Estimates for ideal, clean interfaces

crystal; functional; remark; work of separation [J/m²]
cubic Ir(110) on a tetragonal YPO4(100) substrate; ML-predicted r2SCAN+rVV10; this method failed a lab check: work of separation; 1
orthorhombic FeAs2(010) on a monoclinic Ca3V2O8(11-2) substrate; ML-predicted r2SCAN+rVV10; -; 0.5
CaMoO4(001)/Ag(001) interface; ML-predicted r2SCAN+rVV10; this method failed a lab check: a work of adhesion's change between two substrates; 0.5
SrO(001)/Sr(001) interface; ML-predicted r2SCAN+rVV10; this method failed a lab check: a work of adhesion's change between two substrates; 0.6
cubic V(110) on a hexagonal ZrTe(10-11) substrate; ML-predicted r2SCAN+rVV10; -; 3.2
rhombohedral Pt3Te4(0001) on an orthorhombic GeS(100) substrate; ML-predicted r2SCAN+rVV10; this method failed a lab check: work of separation; 0.4
tetragonal Nb5Ge3(110) on an orthorhombic ScAlO3(100) substrate; ML-predicted r2SCAN+rVV10; this method failed a lab check: work of separation; 1.8
orthorhombic SrIn2O4(001) on a monoclinic CuNbO3(110) substrate; ML-predicted r2SCAN+rVV10; -; 1.2
tetragonal HfSiS(001) on a cubic OsSi(100) substrate; ML-predicted r2SCAN+rVV10; this method failed a lab check: work of separation; 1.6
hexagonal La10Si8O3(10-10) on a cubic Na(110) substrate; ML-predicted r2SCAN+rVV10; -; 0.9
rhombohedral LaCuO3(01-12) on an orthorhombic BiTi8O7(010) substrate; ML-predicted r2SCAN+rVV10; -; 4.8
cubic NdZn(100) on an orthorhombic Pd7Se4(010) substrate; ML-predicted r2SCAN+rVV10; -; 3.3
tetragonal NbGa3(001) on a cubic KBr(100) substrate; ML-predicted r2SCAN+rVV10; this method failed a lab check: work of separation; 0.3
Pm-3m NiAl(110) on Fm-3m TbTe(100); ML-predicted r2SCAN+rVV10; -; 1.3
rhombohedral Sb(01-15) on an orthorhombic Cu3Al(100) substrate; ML-predicted r2SCAN+rVV10; -; 1.4
P63/mmc Ru(0001) on Pm-3n V3Si(100); ML-predicted r2SCAN+rVV10; -; 5.4